formula & space group & system & functional & result \\
\hline
Gd3NiAsO7 & P63, hexagonal & (11-20) face & ML-DFT-r2SCAN & adsorption energy of OOH by r2SCAN 3.0 eV \\
Ga5Cu2Ir2Rh2 & I4mm, tetragonal & (101) face & an ML model of the study of adsorption in HSE06+D4 (starting from r2SCAN's structures) & adsorption energy of H by HSE06+D4 -0.7 eV \\
Ni2Ti3Te7S & Cm, monoclinic & (11-1) face & ML-RPBE & adsorption energy of OH by RPBE 0.0 eV \\
Ti2CrSi6 & C222, orthorhombic & (001) face & ML-RPBE & adsorption energy of H by RPBE -0.1 eV \\
ZrRuPdIn & F-43m & (210) surface & ML-DFT-r2SCAN & adsorption energy of F by r2SCAN -1.9 eV \\
ZrGa & Fm-3m & (100) surface & ML-RPBE & adsorption energy of S by RPBE -2.2 eV \\
Sr3Ni2Ga3 & Cmcm, orthorhombic & (010) face & ML-RPBE & adsorption energy of H by RPBE -0.4 eV \\
Hf2PtSn2 & C2/m, monoclinic & (132) face & ML-BEEF-vdW, on RPBE's structures & adsorption energy of CO by BEEF-vdW -1.7 eV \\
CaNiNb2N4 & Cmcm, orthorhombic & (111) face & ML-RPBE & adsorption energy of O by RPBE -0.3 eV \\
BiNi2Te2 & P63/mmc & (0001) surface & ML-DFT-r2SCAN & adsorption energy of OH by r2SCAN 1.4 eV \\
Sb5Si2S2 & Cmce & (100) surface & ML-RPBE & adsorption energy of N by RPBE 1.1 eV \\
Sc10Sn6N & P-31m & (10-11) surface & ML-DFT-r2SCAN & adsorption energy of H by r2SCAN -1.1 eV \\